Surrogate-model predictions

When the Na–F complex (Na$_{i}$–F$_{O}$) in orthorhombic HfO$_{2}$ (Pca2$_{1}$, no. 29) is calculated with estimated HSE06 (remark: shallow levels aren't counted), the (0/2+) transition level above the valence band is 5.16 eV.